Estimated by a model fitted to DFT

Within ML-predicted HSE, Cl substituting for C paired with S substituting for C in 4H-SiC is found to have a pairing energy ((Cl_C–S_C)⁰ from Cl_C⁰ + S_C⁰, positive if bound) of 0.72 eV.
Interstitial Li next to interstitial Mn in HfZrO4 (space group Pc) (an ordered alloy) was studied in ML-estimated HSE (remark: shallow levels aren't counted), where its (3+/2+) CTL above the VBM equals 2.57 eV.
Within ML-HSE, P substituting for O paired with Y substituting for Al in α-Al2O3 (space group R-3c) is found to have a pairing energy ((P_O–Y_Al)²⁺ from P_O²⁺ + Y_Al⁰, positive if bound) of 0.77 eV.
Within surrogate HSE, Br substituting for N paired with K substituting for Ga in α-GaN is found to have a pairing energy ((Br_N–K_Ga)²⁺ from Br_N²⁺ + K_Ga⁰, positive if bound) of 1.12 eV.
Within estimated HSE, Sb on a lattice site paired with Mn in an interstitial position in Si-I (remark: shallow levels aren't counted) is found to have a (2+/+) CTL above the VBM of 0.66 eV.
Within ML-estimated HSE, Au migration by the interstitial mechanism in HfO2 (space group Pca21) (polar orthorhombic, charge +1) is found to have a migration barrier of 1.3 eV.
Within ML-estimated r²SCAN, vacancy-assisted diffusion of substitutional Zr on Y sites in rhombohedral YOF (space group R-3m) (-2 charge state) is found to have a migration barrier of 3.27 eV.
Within ML-predicted HSE, La substituting for Zr paired with W substituting for Zr in m-ZrO2 (remark: shallow levels aren't counted) is found to have a (2+/+) CTL above the VBM of 0.44 eV.